Approximate values: calculated results with some random noise added.

Estimated energy relative to the main interface site (in place of P, in the third atomic layer of In0.5Ga0.5P) for the Se-on-P substitutional defect at the interface of In<sub>0.5</sub>Al<sub>0.5</sub>P on (001)-oriented In<sub>0.5</sub>Ga<sub>0.5</sub>P (incorporated dose: 1.55x10^14 at/cm2) (approximate r²SCAN): about 0.0 eV.
Going by approximate HSE06, the energy relative to the main interface site (in place of Sb, in the third atomic layer of GaSb) for the P-on-Sb substitutional defect at the interface of InAs on (001)-oriented GaSb (incorporated dose: 1.33x10^14 at/cm2) should be 0.1 eV.
Note on thallium occupying Ge or Si lattice sites at the interface of Si<sub>0.5</sub>Ge<sub>0.5</sub> on (001)-oriented silicon (incorporated dose: 1.69x10^14 at/cm2) (remark: the alloy is an ordered stand-in): energy relative to the main interface site (in place of Si, in the second atomic layer of Si0.5Ge0.5) with approximate r²SCAN is about 0.00 eV.
Modelling nitrogen occupying Ge or Si lattice sites at the interface of Si<sub>0.75</sub>Ge<sub>0.25</sub> on (001)-oriented silicon (incorporated dose: 1.69x10^14 at/cm2) (remark: another sort of site lies lower; the alloy is an ordered stand-in; a nearly equal site gives another shift) with approximate r²SCAN, one finds that the energy relative to the main interface site (in place of Si, in the interior of Si) is 0.1 eV.
Question: For the P-on-As substitutional defect at the interface of In<sub>0.25</sub>Ga<sub>0.75</sub>As on (001)-oriented GaAs (incorporated dose: 1.56x10^14 at/cm2), what is the energy relative to the main interface site (in place of As, in the interior of In0.25Ga0.75As) in approximate HSE06? Answer: about 0.02 eV.
For indium occupying Ge or Si lattice sites at the interface of Si<sub>0.5</sub>Ge<sub>0.5</sub> on (111)-oriented silicon (incorporated dose: 1.95x10^14 at/cm2) (remark: the alloy is an ordered stand-in), the energy relative to the main interface site (in place of Si, in the first atomic layer of Si) expected from approximate r²SCAN is 0.2 eV.
